Values estimated by a neural network (not calculations):

- orthorhombic ZrTaTiPd5Au (Amm2): ML-r²SCAN lowest unscreened intraband plasma energy over electric-field directions 2.69 eV
- monoclinic Co3GaGe3 (C2): ML-r²SCAN lowest unscreened intraband plasma energy over electric-field directions 1.77 eV
- monoclinic Pd8ZnBi2 (C2/m): ML-r²SCAN lowest unscreened intraband plasma energy over electric-field directions 3.62 eV
- tetragonal CaRh2P2 (I4/mmm): ML-r²SCAN lowest unscreened intraband plasma energy over electric-field directions 3.04 eV
- Ca6InSb (P4/mmm): ML-r²SCAN lowest unscreened intraband plasma energy over electric-field directions 2.11 eV
- Ba2LaPdH6 (P4/mmm): ML-r²SCAN lowest unscreened intraband plasma energy over electric-field directions 2.43 eV
- tetragonal SPd5P (P4/mmm): ML-r²SCAN lowest unscreened intraband plasma energy over electric-field directions 3.58 eV
- tetragonal Hg3Cd3In (I4mm): ML-r²SCAN lowest unscreened intraband plasma energy over electric-field directions 6.76 eV
- tetragonal MgCo2RuC (P4/mmm): ML-r²SCAN lowest unscreened intraband plasma energy over electric-field directions 2.53 eV
- TiTaIrAu (R3m): ML-r²SCAN lowest unscreened intraband plasma energy over electric-field directions 3.49 eV
- orthorhombic Sr5Y3In6Bi7 (Pmm2): ML-r2SCAN+rVV10 lowest unscreened intraband plasma energy over electric-field directions 0.93 eV
- TlLaO (C2/m): ML-r2SCAN+rVV10 lowest unscreened intraband plasma energy over electric-field directions 0.90 eV
- monoclinic SrCuTe2 (P2_1/c): ML-r²SCAN lowest unscreened intraband plasma energy over electric-field directions 0.77 eV
- tetragonal Ba2Pt3Zn4Ga (P-4m2): ML-r²SCAN lowest unscreened intraband plasma energy over electric-field directions 2.82 eV
- La2Pt4In5 (Fmmm): ML-r²SCAN lowest unscreened intraband plasma energy over electric-field directions 2.81 eV
- orthorhombic Ta2Nb3Pt28Au3 (P222_1): ML-r²SCAN lowest unscreened intraband plasma energy over electric-field directions 2.20 eV
- Sc7Sn (Fm-3m): ML-r²SCAN lowest unscreened intraband plasma energy over electric-field directions 2.14 eV
- monoclinic Sn5Ti4 (C2/m): ML-r²SCAN lowest unscreened intraband plasma energy over electric-field directions 1.90 eV
- tetragonal Ni8P (I4/mmm): ML-r²SCAN lowest unscreened intraband plasma energy over electric-field directions 4.72 eV
- tetragonal ScIr4ZnGa2 (P4/mmm): ML-r²SCAN lowest unscreened intraband plasma energy over electric-field directions 4.72 eV
- orthorhombic ZrV3Ru4 (Pmmm): ML-r²SCAN lowest unscreened intraband plasma energy over electric-field directions 3.50 eV
- Ni9InSi2 (P4/mmm): ML-r²SCAN lowest unscreened intraband plasma energy over electric-field directions 2.14 eV
- tetragonal TaAgAl2 (P4/mmm): ML-r²SCAN lowest unscreened intraband plasma energy over electric-field directions 4.65 eV
- Ca3Ag2Sc9 (Immm): ML-r²SCAN lowest unscreened intraband plasma energy over electric-field directions 1.28 eV